tetragonal BaSrTeWO8 (I41/a)
functional: ML-r²SCAN
remark: without LO-TO splitting
maximum zone-center phonon frequency (no LO-TO splitting): 870 cm⁻¹

MoB(112) (α-MoB type)–Rh(111) interface
functional: ML-r2SCAN+rVV10
remark: this method failed a lab check
interfacial work of separation: 4.9 J/m^2

PtSb(10-11) grown on TmNiSb(100)
functional: ML-r2SCAN+rVV10
remark: this method failed a lab check
interfacial work of separation: 2.4 J/m^2

LiGa(111) grown on LiRhO2(10-14)
functional: ML-r2SCAN+rVV10
remark: this method failed a lab check
interfacial work of separation: 2.0 J/m^2

rhombohedral Ca2Sn3O8 (R-3m)
functional: ML-HSE06
estimated energy gap: 4.2 eV

cubic Ru2CuSn (Fm-3m)
functional: ML-r²SCAN
shear elastic modulus: 74 GPa

orthorhombic Na3PaSe4 (Cmmm)
functional: ML-HSE06
estimated energy gap: 2.2 eV

cubic NbNiGe (F-43m)
functional: ML-r²SCAN
estimated energy gap: 0.0 eV

Ge3O2(OI)2·I2O (P42/nmc)
functional: ML-vdW-DF-cx
estimated energy gap: 0.9 eV

orthorhombic ordered K0.5Li0.5Br (Cmcm), (111) face, from the bulk band edges
functional: ML-HSE06
valence band maximum below the vacuum level: 6.9 eV

BiI3(01-12) with a CoPt(100) overlayer
functional: ML-r2SCAN+rVV10 with HSE06 band edges
remark: this method failed a lab check
n-type barrier height: 0.6 eV

monoclinic Y5ScN6 (C2/m), Ba_Y
functional: ML-HSE06
remark: further charges may be stable
ε(+/0) − E_v: 0.0 eV